Estimates, from a fitted model

For each compound: ML-estimated formation enthalpy [eV/atom]; ML-estimated melting point [K]; ML-estimated bulk modulus [GPa]; ML-estimated total thermal conductivity [W/(cm K)]; ML-estimated Debye characteristic temperature [kelvins]
Nd2Zn (space group P63/mmc) -0.24 1100 41.9 0.08 190
KTaS6 -0.9 900 20.0 0.013 200
CsYbF₄ -3.9 1300 41.8 0.017 240
KVO₂F₂ -2.7 760 32.2 0.015 310
In3W2 0.18 1500 125 0.067 250
Ba(SH)I (space group C2/m) -1.5 740 18.0 0.012 120
PtAg₃ (space group Fm3̄m, no. 225) -0.02 1400 144 2.3 240
Rb3W2 (space group C2/c) 0.38 780 10.3 0.068 96
AlCV3 -0.44 1900 168 0.20 520
IMnF7 -2.0 540 17.4 0.010 210
NbGe8 -0.09 1000 92 0.15 360
NNa₄Al(MoO₄)₂ -2.1 1200 55 0.020 400
TbScF₆ -4.3 1600 63 0.039 370
TiN2O7 -1.1 630 25.9 0.022 350
Ag8SiSe6 -0.23 1100 48.0 0.0025 150
Cu₃AsS₃ (space group R3c, no. 161) -0.26 890 42.2 0.008 210